According to ML-DFT-r2SCAN, CdIr2Se4 in Fd-3m has a mean LO phonon frequency ωLO of 13.5 meV.

At the ML-DFT-r2SCAN level, Ta12Nb9Ga2Ag in Pmm2 (remark: probably metallic, and in good metals electrons carry most of the heat) shows a κL,min of 0.701 W/mK.